In Li1.54Mg3Ge1.46O8 the ML-estimated highest Γ-point phonon frequency is 801 cm-1 at room temperature. In In2Se2.9S0.1 the ML-estimated highest Γ-point phonon frequency is 302 cm-1 at room temperature. In NaAg0.97Au0.03C2N2 the ML-estimated highest Γ-point phonon frequency is 2040 cm-1 at room temperature. In Tl2PtBr4 (P4/mmm) the ML-estimated highest Γ-point phonon frequency is 204 cm-1 at room temperature. In Ag3C6K3N10Zn6 the ML-estimated highest Γ-point phonon frequency is 1735 cm-1 at room temperature. In GeSSn the ML-estimated highest Γ-point phonon frequency is 292 cm-1 at room temperature.